About these data: all values are estimated by a machine-learned model of the named method and are neither calculated nor measured. Some random noise has been added.

If surrogate r2SCAN+rVV10 is used for the Ga (010)/WSi2 (101) interface with sulfur at an areal density of 7.4 nm^-2 (remark: this method has passed no lab check, and failed one on pairs that react), the resulting relaxed adhesion energy (work per area to split the interface, minimized over which surface keeps the impurity) is about 1.1 J/m².
The surrogate r2SCAN+rVV10 impurity-modified work of separation for Ag (001) on Ta2B (101) with titanium at 0.38 monolayer coverage between them (remark: this method has passed no lab check, and failed one on pairs that react) is 2.7 J/m².
The short answer is that the surrogate DFT (r2SCAN) relaxed work of separation (impurity left on the energetically preferred surface) for AgMg (110) deposited over 5.6 atoms/nm² of oxygen on ZnTiO3 (0001) (remark: not checked against measurements) is 1.2 J/m².
Surrogate r2SCAN+rVV10 predicts the work of separation after relaxation for Cu (111) on MoSi-terminated Mo3Si (001) with sulfur impurities at 9.5e14 cm⁻² where the two meet (remark: this method has passed no lab check, and failed one on pairs that react) to be 1.67 J/m².
Our surrogate r2SCAN+rVV10 estimate of the relaxed separation work for the Rh (001)-on-rutile-type TiO2 (110) interface carrying an amount of sulfur equivalent to 0.68 ML (remark: this method failed a lab check: a work of adhesion's change between two substrates) is 0.5 J/m².
Within the surrogate DFT (r2SCAN) approximation, the relaxed separation energy per unit area for Cd (0001) bonded to V-terminated VB2 (0001) with titanium at a dose of 7.4e14 cm^-2 in between (remark: not checked against measurements) takes the value 2.9 J/m².
Within surrogate r2SCAN+rVV10, the relaxed film-substrate work of separation for Cd (0001) on baddeleyite-type HfO2 (001) with fluorine at 11.4 atoms per nm² trapped beneath the film (remark: this method failed a lab check: a work of adhesion's change between two substrates) comes to 1.68 J/m².
The surrogate DFT (r2SCAN) value of the relaxed separation work (lower of the values for leaving the impurity on the film or on the substrate) for the Au (111)/Mo-terminated MoB2 (0001) interface after the addition of 5.5e14 sulfur atoms per square centimetre (remark: not checked against measurements) is 0.4 J/m².
Density functional theory with surrogate DFT (r2SCAN) puts the relaxed separation energy per unit area for an overlayer of Sb (0001) on Sr-terminated SrMoO3 (001) with 9.6 atoms/nm² of boron at the buried interface (remark: not checked against measurements) at about 0.6 J/m².
Surrogate r2SCAN+rVV10 | the RuAl (110)-on-ReB2 (10-10) interface carrying 2.8 atoms of chlorine per square nanometre (remark: this method has passed no lab check, and failed one on pairs that react) | interfacial work of separation | about 1.9 J/m²
